ML-r2SCAN+rVV10 gives CuScSn2Se5 (space group Cmc21) a heat of formation of -0.75 eV atom⁻¹.
ML-r2SCAN predicts that non-crystalline Ge0.42Al0.37Sc0.21O1.513N0.132 (remark: a learned potential made the glass) has a form. energy of -2.62 eV atom⁻¹.